Output of a DFT surrogate for real and hypothetical materials (not calculations).

When Cs2SF6 (Fm-3m, No. 225) is calculated with ML-HSE, the ε_inf is 2.18.
When CaMnHf2Se6 (Imm2, No. 44) is calculated with ML-r²SCAN, the high-frequency dielectric constant ε_∞ (r2SCAN) is 7.94.
We ran ML-r²SCAN on Ca2InGaO5 (Ima2) and found that its high-frequency dielectric constant ε_∞ (r2SCAN) is 3.74.
When K2RbMn3V3Cl18 (C2, No. 5) is calculated with ML-r²SCAN+rVV10 and HSE06, the ε_inf is 3.29.
We ran ML-r²SCAN+U and HSE06 on ZrVO4 (P2/c, No. 13) and found that its ε_inf is 5.46.
When B3O3N (R32) is calculated with ML-r²SCAN, the ε_inf is 2.66.
We ran ML-HSE on BiPSe4 (Ibca, No. 73) and found that its ε_inf is 8.7.
When BaAgAuSiTe4 (C2, No. 5) is calculated with ML-r²SCAN and r²SCAN+rVV10, the ε_inf is 9.1.
We ran ML-r²SCAN and r²SCAN+rVV10 on Rb2PtF6 (rubidium hexafluoroplatinate(IV)) (Fm-3m, No. 225) and found that its ε_inf is 2.23.
When TbTeF (R3m, No. 160) is calculated with ML-r²SCAN, the ε_inf is 6.51.
When Pb7In2F20 (P-1, No. 2) is calculated with ML-r²SCAN, the ε_inf is 3.10.
We ran ML-HSE on Ba4CaCu2O6(CO3) (Pmm2, No. 25) and found that its ε_inf is 3.73.
When Cu2MgGeSeS3 (Cm, No. 8) is calculated with ML-r²SCAN, the ε_inf is 7.55.
We ran ML-HSE on LaSnHS4 (C2/c, No. 15) and found that its ε_inf is 5.45.
We ran ML-HSE on K4Na4MgCdBr12 (Cmcm, No. 63) and found that its ε_inf is 2.81.
When La2SiO5 (lanthanum oxyorthosilicate) (I4/m, No. 87) is calculated with ML-r²SCAN and PBEsol+U, the ε_inf is 3.89.
When CsB3O5 (cesium triborate) (Pna21, No. 33) is calculated with ML-r²SCAN, the high-frequency dielectric constant ε_∞ (r2SCAN) is 2.50.
When AcTl3(ScO3)4 (R32, No. 155) is calculated with ML-HSE, the ε_inf is 4.71.
When CaFeP2O7 (Cc, No. 9) is calculated with ML-HSE06, on the structure from r²SCAN+U, the ion-clamped dielectric constant from the HSE06 hybrid functional is 2.78.
When BaRa2CrO5 (I4/mcm, No. 140) is calculated with ML-r²SCAN+U and HSE06, the ε_inf is 3.92.
We ran ML-r²SCAN and r²SCAN+rVV10 on Na5WSbSe8 (C2, No. 5) and found that its ε_inf is 5.49.
When KPb4LaSe6 (I41/amd) is calculated with ML-r²SCAN, the high-frequency dielectric constant ε_∞ (r2SCAN) is 10.8.
When BaNi3(VO4)3 (Imma, No. 74) is calculated with ML-r²SCAN+U and HSE06, the ε_inf is 5.26.
We ran ML-HSE on PbZnMnF6 (P-31c, No. 163) and found that its ε_inf is 2.48.